- Gd(SH)2Br (P21/m): ML-r²SCAN+rVV10 shifted to the HSE06 gap onset of direct absorption at 10 per μm 4.35 eV